Machine-learning estimates, not calculations

Q: What does ML-predicted DFT-HSE06 give for the F<sub>i</sub>–Cu<sub>i</sub> pair in monoclinic HfO<sub>2</sub> (P2<sub>1</sub>/c)?
A: The binding energy (positive if they attract) (Cu_i(+2) + F_i(0) → Cu_i–F_i(+2)) is 0.57 eV.

Task: estimate the ML-DFT-HSE06 result for the Br<sub>O</sub>–B<sub>La</sub> pair in hexagonal La<sub>2</sub>O<sub>3</sub> (P-3m1).
Answer: binding energy (positive if they attract) (B_La(+1) + Br_O(+3) → B_La–Br_O(+4)) 1.23 eV

Task: estimate the ML-predicted DFT-HSE06 result for Cu on Mg's site next to Sn on Mg's site in MgO (Fm-3m).
Answer: binding energy (positive if they attract) (between neutral defects) 1.55 eV

Q: What does estimated DFT-HSE06 give for S on O's site next to Ti on In's site in InGaZnO4 (P2/m) (an ordered alloy)?
A: The binding energy (positive if they attract) (S_O(+4) + Ti_In(+1) → S_O–Ti_In(+5)) is -0.94 eV.

Q: What does ML-predicted DFT-HSE06 give for the N<sub>C</sub>–I<sub>C</sub> pair in C (Fd-3m)?
A: The binding energy (positive if they attract) (I_C(+1) + N_C(+1) → I_C–N_C(+2)) is 1.81 eV.

Q: What does ML-DFT-HSE06 give for the Cl<sub>i</sub>–Ga<sub>Si</sub> pair in diamond cubic Si?
A: The binding energy (positive if they attract) (Ga_Si(-1) + Cl_i(+1) → Ga_Si–Cl_i(0)) is 0.76 eV.

Task: estimate the ML-predicted DFT-HSE06 result for Ba on Ga's site next to interstitial Mn in β-Ga2O3 (C2/m).
Answer: binding energy (positive if they attract) (Ba_Ga(-1) + Mn_i(+3) → Ba_Ga–Mn_i(+2)) 1.59 eV

Q: What does estimated DFT-HSE06 give for the Fe<sub>i</sub>–Hf<sub>Zn</sub> pair in zinc-blende ZnSe?
A: The binding energy (positive if they attract) (Fermi level at mid-gap) is -0.2 eV.